Estimates, from a fitted model

For each compound: ML-estimated energy gap [eV]; ML-estimated average atomic volume [Å³]; ML-estimated shear modulus [GPa]; ML-estimated melting point T_m [K]
Ba2Bi1.95B0.05S3O2: 1.8 24.7 22 1300
K4PbBr6: 3.8 35.0 7.0 790
MgCd2ZnSe3.3O0.7: 2.3 23.6 19 1400
Tl2CdGeO4: 2.9 17.54 17 1000
Pt0.96Pd0.04Se2: 0.9 20.4 29 1200
CsLaTe2: 2.6 42.8 14 1500
CaPdI4O12: 1.9 15.36 18 770
Cs0.25Rb0.75Cl: 8.1 36.2 8.0 930